ML-r²SCAN gives the (001) surface of Pd8AlSb2 (space group Immm) a work function φ of 4.70 eV.
ML-HSE06 + spin-orbit coupling predicts that the AlAsP (P fraction 0.25)/In$_{0.125}$Ga$_{0.875}$As$_{0.5}$P$_{0.5}$ heterojunction grown on GaAs(001) (remark: this method failed a lab check) has a valence band lineup (first layer measured from the second layer) of -0.48 eV.
ML-r2SCAN with HSE06 band edges gives Sc$_{i}$ in orthorhombic Be1 Sc2 Se4 (space group Cmcm) (under the most favorable growth conditions for the defect) (remark: further charges may be stable) a ΔH$_f$ (E$_F$ = E$_{VBM}$ + E$_g$/2) of -0.06 eV.
ML-r²SCAN predicts that orthorhombic Ga1 Sc1 Sn1 (space group Fddd) has an estimated band gap E$_g$ of 0.00 eV.
ML-r²SCAN predicts that orthorhombic Cu5 Ni6 Pd1 (space group Immm) has an ω$_p$ of 4.98 eV.
ML-r²SCAN predicts that a (10-1)-oriented triclinic O3 Ta1 Zn1 surface (space group P-1) has a surface energy γ of 0.66 J/m².
ML-r²SCAN gives a (100)-oriented tetragonal Ag1 F6 Pd1 Rh1 surface (space group P4$_2$nm) (from the bulk band edges) an ionization potential (IP) of 6.88 eV.
ML-r²SCAN gives monoclinic Al1 Bi9 O15 (space group P2$_1$/c) a bulk elastic modulus of 45.9 GPa.
ML-r2SCAN+rVV10 gives monoclinic As8 Br6 Ga7 H8 I2 Rh1 (space group P2$_1$/c) a conduction-band effective mass of 0.42 m0.
ML-r²SCAN gives monoclinic Mg1 N15 Y15 Zr3 (space group Pm) a formation enthalpy of -1.73 eV atom⁻¹.
ML-r2SCAN+rVV10 predicts that a (001)-oriented monoclinic Ga4 Ge4 Sr3 surface (space group P2/m) has a surface energy γ of 0.81 J/m².
ML-r2SCAN+U+rVV10 predicts that hexagonal Br5 Cl1 Tl2 V1 (space group P6$_3$mc) has an estimated band gap E$_g$ of 0.52 eV.
ML-r2SCAN+U predicts that orthorhombic Ni1 O5 Sr2 V1 (space group Ima2) (remark: without LO-TO splitting) has a maximum zone-center phonon frequency (no LO-TO splitting) of 765 cm⁻¹.
ML-HSE predicts that tetragonal As1 B1 Fe1 Y1 (space group P4/nmm) has an estimated band gap E$_g$ of 0.00 eV.
ML-r²SCAN gives triclinic Cu2 Ga3 Ir1 Zn9 (space group P-1) an estimated band gap E$_g$ of 0.00 eV.
ML-r²SCAN gives orthorhombic Pt1 Si3 Y2 (space group Fmmm) a formation enthalpy of -1.06 eV atom⁻¹.